At the ML-DFT (r2SCAN) level, melt-quenched amorphous Te₅₈Ga₁₆P₁₅Ge₁₁ (remark: a learned potential made the glass) shows a static dielectric constant of 22.4.

According to ML-DFT (r2SCAN), amorphous Sn39Te33Ga21Zr7 oxide (remark: a learned potential made the glass) has a static dielectric constant of 15.1.

According to ML-DFT (r2SCAN), amorphous Bi61Lu25Hf14 oxide (remark: a learned potential made the glass) has a static dielectric constant of 21.7.

At the ML-DFT (r2SCAN) level, melt-quenched amorphous SiO₂-Al₂O₃-ZrO₂-SrO (16.3 mol% Al₂O₃, 15.1 mol% ZrO₂ and 14 mol% SrO, balance SiO₂) (remark: a learned potential made the glass) shows a static dielectric constant of 7.6.